Estimates, from a fitted model

# ML-estimated band gap [eV]; ML-estimated atomic volume [Å³]
Hf0.85La0.15O1.943: 5.34, 12.4
Sm2GeB2S8: 2.70, 20
Al2BN3: 5.95, 9.2
Cd0.73Ca0.27O: 2.86, 13.2
In0.5Ga0.3P0.5As0.7: 0.92, 23
Cs4CdI6 (P4/mnc): 4.17, 48
CuIn0.77Ga0.23Se2: 1.12, 24
RbH2(BrO3)3: 5.15, 14.9